Estimates, from a fitted model

For each compound: ML-estimated Debye temperature [K]; ML-estimated thermal conductivity [W/(m K)]; ML-estimated hardness [GPa]
SrPrCrO4 (Cmce): 470 2.66 9.5
TiIrGe: 320 4.58 7.3
Ni3DyC: 310 12.4 5.8
Ir2MoC2: 370 19.5 12.9
Zn10.63Co2.223Pt0.117: 340 31.3 4.41
PtNi11Pr: 370 32.9 3.81
LaRu4Sn12 (Im-3): 260 2.91 4.36
Mn3Sr2P2O2: 310 2.89 5.5
Fe2.92Si1.02Te2: 240 6.4 4.19
Mn3Nb: 410 10.6 7.9
RhAl5Y: 510 42.2 6.1
CaP2 (Cmcm): 400 3.25 4.66
BaHgSbF: 170 1.01 1.73
Ti0.97P1.95As0.05: 640 9.6 9.2
MnLaP2: 330 4.63 4.13
Tb3K2As3: 220 7.1 2.69
Re2Si3W3 (I4/mcm, no. 140): 350 12.0 13.7
GdBa2PO6: 400 2.50 6.8
KLaSiS3.6Se0.4: 240 1.05 2.30
Li0.95Na0.05YO2 (P21/c, no. 14): 510 4.25 5.8
Rh0.91Ru0.09 (Fm-3m, no. 225): 460 93 1.51
Sb12Os4W: 260 2.57 4.89
Ta1.9P0.1Se3 (P21/m, no. 11): 220 1.58 4.35
Cr8Sc41: 350 4.52 1.34
Cu4LuSb: 270 28.2 3.79
HfSb0.56Nb0.84Te0.5: 260 7.8 4.95
Si2H9: 220 5.7 0.90
Li3Si3Pd2: 390 26.0 5.3
TaSe1.58S0.42 (P63/mmc): 200 6.0 3.06
TbMn2Ge2: 340 4.33 4.51
GdPt1.4Zn0.6: 220 16.2 4.85
Ni4SmB4: 520 19.2 15.0